| Formula | Space group | Theory | Remark | Result |
|---|---|---|---|---|
| glassy Ga–As–S (23 at.% Ga, 19 at.% As and 58 at.% S) | - | an ML model of a learned potential | - | mass density ρm 3.22 g/cc |
| (As₄SeS₂)(As₄S₃)₂ | P1̄ | ML-r²SCAN | - | G 4.29 GPa |
| SrNiCo₂F₈ | P2/m | ML-r2SCAN+U | - | valence-band hole effective mass 29.4 m_e |
| AlP(111)A/SiC₂N₄(110), fit 3 | - | ML-r2SCAN+rVV10 | this method failed a lab check | ideal work of separation 0.84 J/m^2 |
| NiAuF | Pmn2₁ | ML-r²SCAN | - | Drude plasma frequency 2.47 eV |
| β-NaFeO2-type LiGaO₂(010) covered by Re(0001) | - | ML-r2SCAN+rVV10 | this method failed a lab check | ideal work of separation 1.71 J/m^2 |
| amorphous Zr67Y26Si7 oxynitride with 50% N | - | ML-r2SCAN+rVV10 | a learned potential made the glass | material density 5.30 g/cc |
| K₆NaBiP₂Ru₃O₁₇ | P4̄ | ML-HSE | - | predicted band gap Eg 2.04 eV |
| TlSrMnCl₅ | C2/c | ML-r2SCAN+U+rVV10 | - | electron effective mass 1.74 m_e |
| glassy Ga–Si–S (26 at.% Ga, 36 at.% Si and 38 at.% S) | - | ML-r2SCAN+D3 | a learned potential made the glass | E_form -0.38 eV per atom |
| 1L-ZrSe₂ contacted by Sb(011̄2) | - | ML-r2SCAN+rVV10 | - | unrelaxed work of adhesion 0.36 J/m^2 |
| Fr₄Se₃O₃ | P2₁/m | ML-r2SCAN+rVV10 | - | predicted band gap Eg 1.91 eV |